| Formula | Symmetry | System | Functional | Remark | Result |
|---|---|---|---|---|---|
| CoPt2Zn | Pmmm | - | ML-r²SCAN | - | estimated band gap 0.00 eV |
| Al3 Ca5 Ga2 Sn1 | P-6m2 | - | ML-r²SCAN | - | bulk modulus 45.9 GPa |
| La1 Pd1 Pt1(010) surface | Imma | - | ML-r²SCAN | - | surface energy 1.23 J/m² |
| F6 Pt1 Tl2(110) surface | Fm-3m | from the bulk band edges | ML-HSE | - | ionization potential 8.49 eV |
| gallium | C2/m | dilute Zn impurity | ML-r²SCAN+rVV10 | - | heat of solution from its element 0.30 eV |
| amorphous Ge24Te55S21 | - | - | ML-r²SCAN+rVV10 | a learned potential made the glass | Young's modulus 19.2 GPa |
| single-layer antimony telluride on a ruthenium(10-10) electrode | - | - | ML-r²SCAN+rVV10 with HSE06 band edges | this method failed a lab check | electron barrier -0.13 eV |
| Cd5 Rb6 Se18 Sn5 | P21/c | - | ML-r²SCAN+rVV10 | - | formation energy -0.85 eV per atom |
| Ge4O | R-3 | (2-1-16) surface | ML-r²SCAN | - | surface energy 0.84 J/m² |
| a-GaTe (atomic ratio Ga:Te = 9:91) | - | - | an ML model of a learned potential | - | density 5.71 g/cm³ |
| Al1 Li2 S4 Sc1 | C2 | - | ML-r²SCAN | - | mean electron effective mass 0.68 electron masses |
| C35H27N3O2 | C2 | O monovacancy | ML-HSE | further charges may be stable | transition level above valence band (0/-1) 3.43 eV |